Values estimated by a neural network for real and hypothetical materials (not simulated directly):

Formula; Theory; Remark; Young's modulus E [GPa]
amorphous (ZnO)₀.₇₀₁(Al₂O₃)₀.₁₉₅(In₂O₃)₀.₁₀₄; ML-r2SCAN+rVV10; a learned potential made the glass; 104
amorphous Zn55In26Te19 oxide; ML-r2SCAN+rVV10; a learned potential made the glass; 82
amorphous (SiO₂)₀.₈₀₇(La₂O₃)₀.₁₀₅(MgO)₀.₀₈₈; ML-r2SCAN+rVV10; a learned potential made the glass; 70
amorphous S25Si8Te67; ML-r2SCAN+rVV10; a learned potential made the glass; 17.7
amorphous Ti₀.₈B₀.₂O₁.₁₈N₀.₄₈; ML-r2SCAN+rVV10; a learned potential made the glass; 140
amorphous (Al₂O₃)₀.₇₅₄(SiO₂)₀.₁₂₃(ZrO₂)₀.₁₂₃; ML-r2SCAN+rVV10; a learned potential made the glass; 152
amorphous Ge₁₁Se₃₅S₅₄ (at.%); ML-r2SCAN+rVV10; a learned potential made the glass; 11.0
amorphous Cu₇₀Ge₈Se₂₂ (at.%); ML-r2SCAN+rVV10; a learned potential made the glass; 52.8
amorphous Zr₄₄W₃₃Al₂₃ (at.%); ML-DFT-r2SCAN; "a learned potential made the glass; the modulus is about 15% above a fully relaxed glass's"; 118
amorphous Fe64Co22B8W6; ML-DFT-r2SCAN; "a learned potential made the glass; the modulus is about 15% above a fully relaxed glass's"; 162
amorphous (In₂O₃)₀.₆₄₂(Ga₂O₃)₀.₁₁(Al₂O₃)₀.₀₈₃(ZnO)₀.₁₆₅; ML-r2SCAN+rVV10; a learned potential made the glass; 110
amorphous ZrO₀.₆₃N₀.₉₁; ML-r2SCAN+rVV10; a learned potential made the glass; 152
amorphous Al75Li25 oxynitride with 31% N; ML-r2SCAN+rVV10; a learned potential made the glass; 155
amorphous (BaO)₀.₃₆(SiO₂)₀.₃₂(CaO)₀.₃₂; ML-r2SCAN+rVV10; a learned potential made the glass; 56
amorphous Si₁₄P₉Se₆₃S₁₄ (at.%); ML-r2SCAN+rVV10; a learned potential made the glass; 12.1
amorphous (In₂O₃)₀.₃₈₉(ZnO)₀.₄₈₆(GeO₂)₀.₁₂₅; ML-r2SCAN+rVV10; a learned potential made the glass; 101